Estimated by a model fitted to DFT

Compound & Symmetry & Case & Method & Remark & Result \\
\hline
rutile GeO2 & P42/mnm & Fe on Ge's site next to interstitial Fe & ML-estimated HSE06 hybrid DFT & shallow levels aren't counted & ε(0/1−) − Ev 3.74 eV \\
rock-salt MgO & #225 & migration of the boron interstitial, +1 charge state & ML-estimated HSE06 hybrid DFT & - & migration barrier 1.88 eV \\
ferroelectric orthorhombic HfO2 & - & rhenium–lanthanum complex (ReHf–LaHf) & ML-HSE06 hybrid DFT & shallow levels aren't counted & Ec − ε(5−/6−) 0.31 eV \\
CuAu-I ordered InGaAs2 & P-4m2 & P on Ga's site next to Re on In's site, an ordered alloy & estimated HSE06 hybrid DFT & - & complex binding energy (Fermi energy at the conduction band edge, isolated defects minus complex) 0.28 eV \\
zinc-blende GaSb & #216 & diffusion of the Zr_{Ga}-V_{Ga} complex, -2 charge state & ML-estimated r2SCAN meta-GGA & - & migration barrier 1.96 eV \\
β-Ga2O3 & - & nitrogen–beryllium complex (N_{i}–Be_{Ga}) & ML-estimated HSE06 hybrid DFT & - & complex binding energy (Be_{Ga}′ + N_{i}^{•} → (Be_{Ga}–N_{i})^{×}, isolated defects minus complex) 1.22 eV \\
HfZrO4 & #7 & manganese–germanium complex (Mn_{i}–Ge_{Hf}), atomically ordered alloy & estimated HSE06 hybrid DFT & shallow levels aren't counted & ε(3+/2+) − Ev 2.28 eV \\
m-ZrO2 & - & chlorine–silicon complex (Cl_{i}–Si_{Zr}) & surrogate HSE06 hybrid DFT & - & complex binding energy (Si_{Zr}^{×} + Cl_{i}′ → (Si_{Zr}–Cl_{i})′, isolated defects minus complex) 1.13 eV \\
theta-Al2O3 & #12 & silicon–arsenic complex (SiO–AsAl) & ML-HSE06 hybrid DFT & - & complex binding energy (As_{Al}^{••} + Si_{O}^{••••} → (As_{Al}–Si_{O})^{••••••}, isolated defects minus complex) -1.82 eV \\
low quartz (SiO2) & - & zinc–germanium complex (ZnSi–GeSi) & ML-estimated HSE06 hybrid DFT & - & complex binding energy (neutral pair from neutral constituents, isolated defects minus complex) 0.26 eV \\
beta-Si3N4 & #176 & niobium–carbon complex (NbSi–CN) & ML-predicted HSE06 hybrid DFT & - & complex binding energy (Fermi energy at the conduction band edge, isolated defects minus complex) -0.88 eV \\
rutile SnO2 & #136 & tellurium–nickel complex (TeO–NiSn) & ML-estimated HSE06 hybrid DFT & - & complex binding energy (Ni_{Sn}^{×} + Te_{O}^{••} → (Ni_{Sn}–Te_{O})^{••}, isolated defects minus complex) 2.98 eV \\
zinc-blende GaAs & #216 & sodium–potassium complex (NaGa–KGa) & ML-predicted HSE06 hybrid DFT & - & complex binding energy (K_{Ga}^{×} + Na_{Ga}′′ → (K_{Ga}–Na_{Ga})′′, isolated defects minus complex) 0.48 eV \\
bixbyite In2O3 & - & vacancy–silicon complex (VO–SiO) & ML-estimated HSE06 hybrid DFT & - & complex binding energy (Si_{O}^{••••••} + V_{O}^{••} → (Si_{O}–V_{O})^{••••••••}, isolated defects minus complex) -2.66 eV \\
diamond cubic Si & - & complex of interstitial vanadium and interstitial lithium & surrogate HSE06 hybrid DFT & shallow levels aren't counted & ε(1+/0) − Ev 0.89 eV \\
zinc-blende SiGe & - & fluorine–nitrogen complex (F_{i}–N_{Si}), atomically ordered alloy & ML-estimated HSE06 hybrid DFT & shallow levels aren't counted & ε(1+/0) − Ev 0 eV \\